Rough figures, taken from calculations and perturbed at random

1. 2H-tungsten(IV) sulfide, sulfur–tungsten divacancy (V_S–V_W): approximate HSE06 hybrid DFT (remark: v_S–v_W(-3) may not be converged; at or just beyond a band edge in HSE06) triple acceptor level (2-/3-) above E_v 1.16 eV
2. HfZrO4 (space group Pc), Si on Hf's site next to Ta on Hf's site, an ordered alloy: approximate HSE06 hybrid DFT double donor level (2+/+) above E_v 0.63 eV